At the ML-r2SCAN+rVV10 with HSE06 band edges level, a rhombohedral InSe(0001)/cubic TlCl(110) stack shows a valence offset (film less substrate) of 0.24 eV.

According to ML-r2SCAN+rVV10 with HSE06 band edges, a tetragonal SnO(001)/cubic Ge(111) stack has a valence offset (film less substrate) of -0.22 eV.

According to ML-r2SCAN+rVV10 with HSE06 band edges, a tetragonal LaOCl(001)/orthorhombic BaGeO3(001) stack has a valence offset (film less substrate) of -0.64 eV.

At the ML-r2SCAN+rVV10 with HSE06 band edges level, a cubic ZnTe(110)/orthorhombic CaPtO3(010) stack shows a valence offset (film less substrate) of 0.73 eV.

According to ML-r2SCAN+rVV10 with HSE06 band edges, a trigonal MgBe2N2(0001)/orthorhombic ZnO2H2(001) stack has a valence offset (film less substrate) of 2.42 eV.

At the ML-r2SCAN+rVV10 with HSE06 band edges level, Immm Li2PdO2(001) on Fm-3m MgS(100) shows a valence offset (film less substrate) of -0.48 eV.

At the ML-r2SCAN+rVV10 with HSE06 band edges level, an orthorhombic Ag2GeO3(011)/GaSe(0001) [P6_3/mmc] stack shows a valence offset (film less substrate) of 0.06 eV.

At the ML-r2SCAN+rVV10 with HSE06 band edges level, Pnma SrY2O4(100) on Fd-3m Si(111) shows a valence offset (film less substrate) of -2.44 eV.

According to ML-r2SCAN+rVV10 with HSE06 band edges, a trigonal Mg4Nb2O9(0001)/cubic GaP(111)B stack has a valence offset (film less substrate) of -3.19 eV.

According to ML-r2SCAN+rVV10 with HSE06 band edges, a cubic BeSe(110)/tetragonal Ca4Sb2O(001) stack has a valence offset (film less substrate) of -2.12 eV.

At the ML-r2SCAN+rVV10 with HSE06 band edges level, a rhombohedral KPrO2(0001)/cubic BaSnO3(100) stack, fit 3 (remark: 4f levels left out) shows a valence offset (film less substrate) of 1.73 eV.

According to ML-r2SCAN+rVV10 with HSE06 band edges, P-3m1 Cs2PtC2(10-10) on Pnma Cd2GeAs4(001) has a valence offset (film less substrate) of 0.51 eV.